Estimates for ideal, clean interfaces

At the surrogate r2SCAN+rVV10 level, C2/m TiO(201) on I4/mmm In(001) shows a work of separation of 1.63 J m⁻².
At the surrogate r2SCAN+rVV10 level, NbAs₂(101̄) on a MoC(112̄0) substrate shows a work of separation of 2.22 J m⁻².
At the surrogate r2SCAN+rVV10 level, Ta₃B₂(100) on a BaGeF₆(112̄0) substrate (remark: this method failed a lab check: work of separation) shows a work of separation of 0.97 J m⁻².
At the surrogate r2SCAN+rVV10 level, Co₂MnSn(110) on an Ir₃Ge₇(110) substrate shows a work of separation of 2.92 J m⁻².
At the surrogate r2SCAN+rVV10 level, Zr(101̄1) on a BAs(111)A substrate (remark: this method failed a lab check: work of separation) shows a work of separation of 4.44 J m⁻².
At the surrogate r2SCAN+rVV10 level, In(101) on ZnF2(110) (rutile structure) (remark: this method failed a lab check: a work of adhesion's change between two substrates) shows a work of separation of 0.52 J m⁻².
At the surrogate r2SCAN+rVV10 level, MnPd(001) on an Ir(110) substrate shows a work of separation of 5.2 J m⁻².
According to surrogate r2SCAN+rVV10, Au(100) on an AlSb(111)A substrate (remark: this method failed a lab check: work of separation) has a work of separation of 1.77 J m⁻².
According to surrogate r2SCAN+rVV10, PtTe₂(0001) on a hexagonal Co(101̄0) substrate has a work of separation of 1.72 J m⁻².
According to surrogate r2SCAN+rVV10, BiOBr(001) on an InGaP₂(112) [zincblende (110)] substrate has a work of separation of 0.2 J m⁻².
At the surrogate r2SCAN+rVV10 level, Ni₂Ge(001) on a Ti₅Te₄(100) substrate shows a work of separation of 1.54 J m⁻².
At the surrogate r2SCAN+rVV10 level, R32 Ni3Se2(10-11) on Fd-3m Ti2C(110) shows a work of separation of 3.71 J m⁻².